These calculated values have been blurred a little, so none is exact

monoclinic HfO2 (space group P21/c), first-neighbour pair formed by Lu occupying one Hf site and Lu occupying one Hf site / approximate HSE06 (remark: the host may rearrange around Lu_Hf–Lu_Hf(+1); a lower state of Lu_Hf–Lu_Hf(+1) may be missing) / binding energy for E_F pinned at the host's own trapped hole's level: 1.2 eV
α-quartz SiO2, vacancy of O next to a vacancy of Si / approximate HSE06 (remark: v_O–v_Si(-2) may not be converged; the host may rearrange around v_Si(-2)) / stabilization energy of the pair in v_O(0) + v_Si(-2) → v_O–v_Si(-2): 6.27 eV
4H-SiC, single C atom replacing Si with substitutional F on the C site as its nearest neighbour / approximate HSE06 / Fermi-level-dependent binding energy at the valence band's top: 1.71 eV
bixbyite In2O3 (space group Ia-3), Ge replacing an In atom paired with Zr in place of one In atom / approximate HSE06 / complex binding energy with E_F at the conduction band's bottom: -0.43 eV